Estimated by a model fitted to DFT

## Fm-3m Au(100) on P6/mmm YCu5(10-10)
ML-predicted r2SCAN+rVV10 results
work of separation: 3.3 J/m²

## tetragonal CoPt(001) on a kesterite Cu₂ZnSnS₄(100) substrate
ML-predicted r2SCAN+rVV10 results
remark: this method failed a lab check: work of separation
work of separation: 2.7 J/m²

## Hf(0001)/rock salt-structured TiC(110) interface
ML-predicted r2SCAN+rVV10 results
remark: this method has passed no lab check, and failed one on pairs that react
work of separation: 4.9 J/m²

## δ-Ni₂Si(100) on a ferroelectric orthorhombic ZrO₂(100) substrate
ML-predicted r2SCAN+rVV10 results
remark: this method failed a lab check: work of separation
work of separation: 1.7 J/m²

## Sb(0001)/lithiophosphate-structured Li₃PO₄(110) interface
ML-predicted r2SCAN+rVV10 results
remark: this method failed a lab check: a work of adhesion's change between two substrates
work of separation: 0.2 J/m²

## tetragonal Hf₃Si₂(110) on a hexagonal Cd(101̄1) substrate
ML-predicted r2SCAN+rVV10 results
work of separation: 2.9 J/m²

## tetragonal Ta₅Si₃(101) on a cubic ZrIr₃(111) substrate
ML-predicted r2SCAN+rVV10 results
work of separation: 4.9 J/m²

## Cmcm VB(010) on Fm-3m PbTe(100)
ML-predicted r2SCAN+rVV10 results
remark: this method failed a lab check: work of separation
work of separation: 2.5 J/m²

## orthorhombic CoB(210) on a CsCl-type NdHg(110) substrate
ML-predicted r2SCAN+rVV10 results
work of separation: 2.9 J/m²

## α-Ta(110) on a γ-AgI(111)A substrate
ML-predicted r2SCAN+rVV10 results
remark: this method failed a lab check: work of separation
work of separation: 1.6 J/m²

## hexagonal BaAg₅(112̄1) on a hexagonal MoTe₂(0001) substrate
ML-predicted r2SCAN+rVV10 results
remark: this method failed a lab check: work of separation
work of separation: 0.7 J/m²

## hexagonal Na₃P(101̄0) on a monoclinic HfS₃(001) substrate
ML-predicted r2SCAN+rVV10 results
work of separation: 0.4 J/m²